Estimated by a model fitted to DFT

Crystal & Theory & Work of interfacial separation [J m⁻²] \\
\hline
Ba2NF(0001) (R-3m) deposited on GdNbO4(010) (C2/c) & surrogate r²SCAN+rVV10 & 1.2 \\